formula & symmetry & system & method & E$_{vac}$ − E$_F$ [eV] \\
\hline
orthorhombic In$_2$TaO$_3$(001) slab & Immm, No. 71 & - & ML-r2SCAN+rVV10 & 3.77 \\
trigonal Sc$_3$P$_2$Te(0001) slab & P$\bar{3}$m1, No. 164 & - & ML-r2SCAN & 4.79 \\
cubic AgO(210) slab & F$\bar{4}$3m, No. 216 & - & ML-r2SCAN & 5.69 \\
cubic Mg$_2$NiMo$_3$Pd$_{13}$(331) slab & Fm$\bar{3}$m, No. 225 & - & ML-r2SCAN & 4.61 \\
tetragonal Ta$_5$CrFe$_4$(201) slab & P4/mmm, No. 123 & - & ML-r2SCAN & 4.14 \\
orthorhombic TaFeNi(100) slab & Imma, No. 74 & - & ML-r2SCAN & 4.36 \\
HfTiSbP & P-3m1 & (0001) surface & ML-r2SCAN & 5.17 \\
tetragonal Sr$_3$O$_2$(100) slab & P4/mmm, No. 123 & - & ML-r2SCAN & 2.55 \\
monoclinic Rh$_2$SnAs(10$\bar{1}$) slab & P2$_1$/c, No. 14 & - & ML-r2SCAN+rVV10 & 4.75 \\
orthorhombic In$_4$SiC$_2$(023) slab & Cmcm, No. 63 & - & ML-r2SCAN+rVV10 & 4.13 \\
cubic TiVRu$_2$(110) slab & Fm$\bar{3}$m, No. 225 & - & ML-LDA & 4.82 \\
Sr3Hg8Ge4 & I4/mmm & (101) surface & ML-r2SCAN & 3.74 \\
PuMoB4 & Pbam & (110) surface & ML-r2SCAN & 3.72 \\
orthorhombic LaZn$_2$YSi(110) slab & Imm2, No. 44 & - & ML-r2SCAN+rVV10 & 3.38 \\
tetragonal Ta$_2$Co$_2$Sn(201) slab & P4/mbm, No. 127 & - & ML-r2SCAN & 4.42 \\
Mn5Fe2 & Cmmm & (010) surface & ML-r2SCAN & 4.35 \\
Ca6Ga5 & Immm & (001) surface & ML-r2SCAN & 2.76 \\
monoclinic Zr$_5$O$_2$(112) slab & C2/c, No. 15 & - & ML-r2SCAN+rVV10 & 3.75 \\
trigonal KPt$_9$(11$\bar{2}$0) slab & P$\bar{3}$, No. 147 & - & ML-r2SCAN+rVV10 & 4.59 \\
tetragonal PdSn$_{15}$Bi$_8$P$_8$(001) slab & P$\bar{4}$, No. 81 & - & ML-r2SCAN+rVV10 & 4.42 \\
tetragonal Zr$_2$FeGe(112) slab & P4$_2$/mmc, No. 131 & - & ML-r2SCAN & 3.69 \\
triclinic Sn$_2$Tm$_3$Ru$_2$(001) slab & P$\bar{1}$, No. 2 & - & ML-r2SCAN & 3.36 \\
cubic Y$_3$GaC(110) slab & Pm$\bar{3}$m, No. 221 & - & ML-r2SCAN & 2.23 \\
trigonal CuSe(0001) slab & P$\bar{3}$m1, No. 164 & - & ML-r2SCAN+D4 & 5.61 \\
hexagonal ScLa$_2$Ga$_6$(0001) slab & P6/mmm, No. 191 & - & ML-r2SCAN & 2.62 \\
tetragonal Y$_4$Zn$_{15}$Cu$_2$SiPt$_3$(102) slab & P4/mmm, No. 123 & - & ML-r2SCAN & 3.90 \\
trigonal Zr$_3$Be$_2$Zn(0001) slab & P$\bar{3}$m1, No. 164 & - & ML-r2SCAN & 3.77 \\
monoclinic Ti$_2$AlCuGe(001) slab & C2/m, No. 12 & - & ML-r2SCAN & 4.45 \\
orthorhombic Y$_3$Ni(110) slab & Pnma, No. 62 & - & ML-r2SCAN & 3.29 \\
ZrI & R-3m & (0001) surface & ML-r2SCAN+D4 & 3.61 \\
cubic BaSi$_2$(210) slab & - & - & ML-r2SCAN & 3.15 \\
NbCrB4 & P6/mmm & (0001) surface & ML-PBEsol & 4.33 \\